Estimated by a model fitted to DFT

Calculations on AuCu3-type TmIn3(111) covered by MAX-phase Zr2InN(0001) with ML-estimated r2SCAN+rVV10 yield a work of interfacial separation of 3.1 J/m^2.